# Estimates from a network trained on simulations for possibly hypothetical materials

compound, space group, case, functional, γ_surf [J/m^2]
Sr3Si2O7, I4/mmm, (114) surface, ML-DFT-r2SCAN, 0.8